Machine-learning estimates, not calculations

Ge (germanium), Ga-Mg pair (Ga_{Ge}–Mg_{Ge}); ML-estimated DFT-HSE06 (remark: shallow levels aren't counted); (0/−1) CTL below the CBM: 0.74 eV
4H-SiC (space group P63mc), Si on C's site next to Zn on C's site; ML-estimated DFT-HSE06 (remark: shallow levels aren't counted); (+2/+1) CTL below the CBM: 2.57 eV
bixbyite indium oxide (space group Ia-3), Be-Mo pair (Be_{In}–Mo_{In}); surrogate DFT-HSE06 (remark: shallow levels aren't counted); (+2/+1) CTL below the CBM: 0.54 eV
HfZrO4 (HZO) (space group Pc), Ge-Mg pair (Ge_{Hf}–Mg_{Zr}), an ordered alloy; ML-estimated DFT-HSE06 (remark: shallow levels aren't counted); (−2/−4) CTL below the CBM: 1.08 eV